Formula & Symmetry & System & Theory & Remark & Result \\
\hline
interface between Al$_3$Sc(111) and β-YF3-structured YF$_3$(010) & - & - & ML-r2SCAN+rVV10 & this method failed a lab check & ideal work of separation 0.41 J m-2 \\
a-Sr$_{0.93}$Ta$_{0.07}$O$_{1.105}$ & - & - & ML-r2SCAN+rVV10 & a learned potential made the glass & density (d) 4.71 g/cm³ \\
SrP$_3$ & C2/m & C dopant on a P site (C$_\text{P}$) & ML-DD-RSH-CAM & further charges may be stable & acceptor ionization energy (0/-) 0.49 eV \\
Hf$_3$MoZn$_2$ & Fd-3m & - & ML-r2SCAN meta-GGA & - & predicted E$_g$ 0.00 eV \\
amorphous Si36Ga9S47Te8 & - & - & an ML model of a learned potential & - & mass per unit volume 2.45 g/cm³ \\
Ti$_3$Al(20-21) [P6$_3$/mmc] grown on Cu(110) [Fm-3m] & - & - & ML-r2SCAN+rVV10 & this method failed a lab check & ideal work of separation 3.72 J m-2 \\
BaCa$_2$Bi$_2$ & P-3m1 & Bi on the Ba site (Bi$_\text{Ba}$) & ML-r2SCAN with HSE06 band edges & further charges may be stable & acceptor ionization energy (0/-) 0.94 eV \\
Mg2FeIrGe2 & Ibam & (010) surface & ML-RPBE & - & E$_{ads}$ of CO (RPBE) -0.58 eV \\
Sc2SiBTe & P-6m2 & (11-20) surface & ML-r2SCAN meta-GGA & - & work function Φ 3.82 eV \\
ScPdB & Cmcm & - & ML-r2SCAN meta-GGA & - & Drude plasma frequency 4.68 eV \\
interface between Sn(100) and rock salt-structured SrO(001) & - & - & ML-r2SCAN+rVV10 with HSE06 band edges & - & Schottky barrier Φ$_n$ 2.02 eV \\
YIn/Si(110) Schottky junction, with Te segregation & - & - & ML-r2SCAN with HSE06 band edges & this method failed a lab check & Schottky barrier Φ$_n$ 0.34 eV \\